Estimates for ideal, clean interfaces

When a P6$_3$/mmc Nb$_2$AlC(0001)/P$\bar{6}$2m Pd$_2$Si(10$\bar{1}$0) stack is calculated with surrogate r2SCAN+rVV10, the work of separation is 4.43 J/m².